Surrogate-model predictions

Q: What does ML-r2SCAN+rVV10 give for ZrH2(101) covered by LaPb3(111)?
A: The interfacial work of separation is 1.4 J m-2.

Q: What does ML-r2SCAN+rVV10 give for Ba2Nb5O9(001) covered by YbPd(111)?
A: The interfacial work of separation is 2.1 J m-2.

Task: estimate the ML-r2SCAN+rVV10 result for Ta2N(0001) covered by NiSi2(110).
Answer: interfacial work of separation 4.4 J m-2

Q: What does ML-r2SCAN+rVV10 give for Sr2Ge(100) covered by Ho(0001) (remark: this method failed a lab check: work of separation)?
A: The interfacial work of separation is 1.4 J m-2.

Q: What does ML-r2SCAN+rVV10 give for MgBr2(0001) covered by GeSe(100)?
A: The interfacial work of separation is 0.2 J m-2.

Task: estimate the ML-r2SCAN+rVV10 result for GdGaO3(001) covered by AlSb(110).
Answer: interfacial work of separation 1.2 J m-2

Task: estimate the ML-r2SCAN+rVV10 result for AgInSe2(101) covered by Ag5SbS4(110).
Answer: interfacial work of separation 0.5 J m-2

Task: estimate the ML-r2SCAN+rVV10 result for Ca3V2O8(11-2) covered by Ta2C(0001) (remark: this method failed a lab check: work of separation).
Answer: interfacial work of separation 2.3 J m-2

Task: estimate the ML-r2SCAN+rVV10 result for BiO2(11-1) covered by YPtSb(100).
Answer: interfacial work of separation 2.4 J m-2

Task: estimate the ML-r2SCAN+rVV10 result for Ti5Si3(0001) covered by Pm(0001).
Answer: interfacial work of separation 2.8 J m-2

Q: What does ML-r2SCAN+rVV10 give for Fm-3m Al(110) on Pm-3m ScRh3(100)?
A: The interfacial work of separation is 5.4 J m-2.

Task: estimate the ML-r2SCAN+rVV10 result for the TaN-terminated TaN(0001) (ε-TaN structure)–Cu(001) interface (remark: this method has passed no lab check, and failed one on pairs that react).
Answer: interfacial work of separation 2.3 J m-2

Q: What does ML-r2SCAN+rVV10 give for TmTl(100) covered by Ta3AlC2(0001)?
A: The interfacial work of separation is 3.4 J m-2.

Q: What does ML-r2SCAN+rVV10 give for SiC(110) [F-43m] covered by Ta2N(10-10) (remark: this method failed a lab check: work of separation)?
A: The interfacial work of separation is 3.8 J m-2.

Q: What does ML-r2SCAN+rVV10 give for Ta(100) covered by YPt2(100)?
A: The interfacial work of separation is 4.4 J m-2.

Q: What does ML-r2SCAN+rVV10 give for Ba4As2O(001) covered by Rb2SnCl6(100)?
A: The interfacial work of separation is 0.3 J m-2.

Task: estimate the ML-r2SCAN+rVV10 result for Ag(100) covered by PdSi(011).
Answer: interfacial work of separation 2.1 J m-2